Estimates, from a fitted model

Columns: ML-estimated band-gap energy [eV]; ML-estimated melting point T_m [kelvins]
InSb$_{0.1}$P$_{0.9}$ (F-43m) 1.12, 1183
Ca$_{5}$Zn$_{2}$SN$_{4}$ 1.84, 1591
K3AlSb2 1.21, 957
Bi$_{2}$Se$_{2.85}$S$_{0.15}$ 0.53, 962
CsCa$_{0.97}$Tm$_{0.03}$Cl$_{3}$ 8.01, 1133
In$_{6}$BTe$_{3}$ClO$_{19}$ 3.40, 1534
K(AgS)2 1.42, 1039
Rb$_{2}$Yb$_{2}$Ti$_{3}$O$_{10}$ 3.49, 1887
Mg$_{0.93}$Hg$_{0.07}$S 4.16, 1732
Sr$_{3}$Tl$_{0.25}$B$_{1.75}$N$_{4}$ 2.91, 1544
indium thioiodide (InSI) 2.64, 939
Rb$_{3}$Nb$_{2}$AsS$_{11}$ 2.04, 927
NdGa$_{3}$C$_{3}$ 0.89, 1609
HoBrSe 3.02, 1542
CuZn$_{1.94}$Ba$_{0.06}$AlTe$_{4}$ 2.04, 1333
LiMgP$_{0.2}$V$_{0.8}$O$_{4}$ (Cmcm) 3.48, 1407
GdCsCdS3 3.51, 1486
In0.8Ga1.2CuS3.5 1.98, 1279
Ca3Fe2Se5 1.26, 1471
CdAg2GeTe4 0.73, 913
KTb$_{0.4}$Y$_{0.6}$Te$_{2}$ 2.23, 1564
Ba$_{0.4}$Fe$_{0.6}$S 0.22, 1500
KLiNaSe$_{3}$ 1.75, 791
Mg$_{4}$PtO$_{6}$ 2.94, 2069